Machine-learning estimates for possibly hypothetical materials:

Task: estimate the ML-r²SCAN+rVV10 result for tetragonal PrOCl (001)/rhombohedral GeTe (11-20) (remark: this method failed a lab check).
Answer: work of separation per unit area 0.25 J/m²

Q: What does ML-r²SCAN+rVV10 give for hexagonal Co (10-10)/cubic NaF (100) (remark: this method failed a lab check)?
A: The work of separation per unit area is 0.48 J/m².

Task: estimate the ML-r²SCAN+rVV10 result for Pnnm Pd2B(110) on P-43m Cu3VSe4(100) (remark: this method failed a lab check).
Answer: work of separation per unit area 1.25 J/m²

Task: estimate the ML-r²SCAN+rVV10 result for orthorhombic CaAg (111)/cubic KI (100) (remark: this method failed a lab check).
Answer: work of separation per unit area 0.34 J/m²

Task: estimate the ML-r²SCAN+rVV10 result for cubic BaZrO3 (100)/tetragonal Cu2ZnGeTe4 (001) (remark: this method failed a lab check).
Answer: work of separation per unit area 1.00 J/m²

Task: estimate the ML-r²SCAN+rVV10 result for tetragonal BaWO4 (001)/orthorhombic ZrO2 (100), fit 2 (remark: this method failed a lab check).
Answer: work of separation per unit area 1.59 J/m²

Task: estimate the ML-r²SCAN+rVV10 result for trigonal SiTe2 (0001)/cubic ScPt (110) (remark: this method failed a lab check).
Answer: work of separation per unit area 1.56 J/m²

Task: estimate the ML-r²SCAN+rVV10 result for trigonal GeO2 (10-10)/tetragonal ZnF2 (110), fit 2 (remark: this method failed a lab check).
Answer: work of separation per unit area 1.59 J/m²

Task: estimate the ML-r²SCAN+rVV10 result for hexagonal MoP (0001)/tetragonal TaBO4 (100), fit 2 (remark: this method failed a lab check).
Answer: work of separation per unit area 2.25 J/m²

Q: What does ML-r²SCAN+rVV10 give for orthorhombic Ni2Si (001)/tetragonal AgYTe2 (001) (remark: this method failed a lab check)?
A: The work of separation per unit area is 1.45 J/m².

Q: What does ML-r²SCAN+rVV10 give for hexagonal YGa2 (10-11)/cubic LaSn3 (111) (remark: this method failed a lab check)?
A: The work of separation per unit area is 1.54 J/m².

Task: estimate the ML-r²SCAN+rVV10 result for Pnma SrRuO3(010) on F-43m BAs(111)B (remark: this method failed a lab check).
Answer: work of separation per unit area 2.81 J/m²

Task: estimate the ML-r²SCAN+rVV10 result for monoclinic Y2SiO5 (11-1)/orthorhombic OsAs2 (101) (remark: this method failed a lab check).
Answer: work of separation per unit area 1.05 J/m²

Task: estimate the ML-r²SCAN+rVV10 result for orthorhombic W2C (010)/tetragonal Ag2BaGeS4 (110) (remark: this method failed a lab check).
Answer: work of separation per unit area 2.22 J/m²

Q: What does ML-r²SCAN+rVV10 give for Fd-3m MgCu2(110) on 4H SiC(10-10) (remark: this method failed a lab check)?
A: The work of separation per unit area is 3.05 J/m².

Task: estimate the ML-r²SCAN+rVV10 result for rhombohedral SrSn2As2 (0001)/orthorhombic GeS (100) (remark: this method failed a lab check).
Answer: work of separation per unit area 0.37 J/m²

Q: What does ML-r²SCAN+rVV10 give for tetragonal Sr2Nb5O9 (001)/triclinic In4Sn3O12 (01-1) (remark: this method failed a lab check)?
A: The work of separation per unit area is 2.12 J/m².

Task: estimate the ML-r²SCAN+rVV10 result for tetragonal AlInAs2 (100) [zincblende (110)]/cubic SrPo (100) (remark: this method failed a lab check).
Answer: work of separation per unit area 0.39 J/m²

Task: estimate the ML-r²SCAN+rVV10 result for cubic AuZn (100)/tetragonal SmSF (001) (remark: this method failed a lab check).
Answer: work of separation per unit area 1.02 J/m²

Task: estimate the ML-r²SCAN+rVV10 result for cubic Si (100)/cubic PrMg2 (100) (remark: this method failed a lab check).
Answer: work of separation per unit area 2.49 J/m²

Task: estimate the ML-r²SCAN+rVV10 result for F-43m ZnSe(100) on Fm-3m Ir2P(100) (remark: this method failed a lab check).
Answer: work of separation per unit area 2.90 J/m²

Task: estimate the ML-r²SCAN+rVV10 result for cubic YZn (100)/monoclinic As2S3 (010) (remark: this method failed a lab check).
Answer: work of separation per unit area 3.77 J/m²

Q: What does ML-r²SCAN+rVV10 give for cubic NiAl (110)/orthorhombic SrV2O6 (100) (remark: this method failed a lab check)?
A: The work of separation per unit area is 0.84 J/m².

Q: What does ML-r²SCAN+rVV10 give for cubic Bi4Si3O12 (100)/tetragonal SrWO4 (001) (remark: this method failed a lab check)?
A: The work of separation per unit area is 0.64 J/m².

Task: estimate the ML-r²SCAN+rVV10 result for cubic TmTl (100)/cubic NiO (100) (remark: this method failed a lab check).
Answer: work of separation per unit area 3.64 J/m²

Q: What does ML-r²SCAN+rVV10 give for cubic RbF (100)/tetragonal InGaAs2 (100) [zincblende (110)] (remark: this method failed a lab check)?
A: The work of separation per unit area is 0.26 J/m².

Task: estimate the ML-r²SCAN+rVV10 result for cubic TaN (100)/trigonal SiO2 (01-11) (remark: this method failed a lab check).
Answer: work of separation per unit area 1.81 J/m²

Task: estimate the ML-r²SCAN+rVV10 result for orthorhombic SiS2 (100)/orthorhombic SrCaSi (001) (remark: this method failed a lab check).
Answer: work of separation per unit area 0.46 J/m²

Task: estimate the ML-r²SCAN+rVV10 result for orthorhombic Pd2B (010)/orthorhombic BaTiO3 (100) (remark: this method failed a lab check).
Answer: work of separation per unit area 1.24 J/m²

Q: What does ML-r²SCAN+rVV10 give for tetragonal CoPt (100)/SiO2 (001) (P41212) (remark: this method failed a lab check)?
A: The work of separation per unit area is 2.09 J/m².

Q: What does ML-r²SCAN+rVV10 give for monoclinic YTaO4 (010)/hexagonal Li3P (0001) (remark: this method failed a lab check)?
A: The work of separation per unit area is 0.66 J/m².

Q: What does ML-r²SCAN+rVV10 give for cubic Cu (110)/As2Te3 (010) (P21/c) (remark: this method failed a lab check)?
A: The work of separation per unit area is 1.38 J/m².